Estimates, from a fitted model

ML-estimated band gap [electron-volts]:
NaIn2Br5O13: 4.28
NaBi(MoO4)2: 2.95
Ba3InS3.8Se0.2Cl: 3.38
KAuCl3: 1.72
BH6CN3Cl0.05F3.95: 6.38
CsSiTaSe5: 1.58
Sb5ClO7: 3.10
Rb2LiTmBr6: 5.68
Gd0.2La0.8I3O9: 4.52
Cr0.88Ga1.12O3: 3.30
Ba3Si0.15Ge0.85S: 0.60
EuCaAsO: 0.93
Ba0.01Sr0.99TiTeO6: 3.34
Ga4HgP4Se: 1.74
BiPAuS3 [C2/m]: 1.31
K2Te0.25Zr0.75I6: 1.68